Surrogate-model predictions:

[ML-r2SCAN+rVV10 with HSE06 band edges] Pm-3m Ba3SnO(110) on Pca21 ZrO2(100) (remark: this method failed a lab check): Schottky barrier height for electrons = 0.71 eV